Task: estimate the ML-r2SCAN result for Ga2SbP (No. 122).
Answer: lattice contribution to the thermal conductivity at 300 K (directional average, single isotope per element, r2SCAN + BTE) 29 W m-1 K-1

Q: What does ML-r²SCAN+rVV10 give for AgMgGaS3 (No. 8)?
A: The lattice contribution to the thermal conductivity at 300 K (directional average, single isotope per element, r2SCAN + BTE) is 2.2 W m-1 K-1.

Task: estimate the ML-r2SCAN result for IIn2Ga3O9 (P63cm) (temperature: 300).
Answer: lattice contribution to the thermal conductivity at 300 K (directional average, single isotope per element, r2SCAN + BTE) 6 W m-1 K-1

Q: What does ML-r2SCAN give for Hf7TiO16 (No. 14) (at 300 K)?
A: The lattice thermal conductivity κ_pure of isotopically pure material is 5 W m-1 K-1.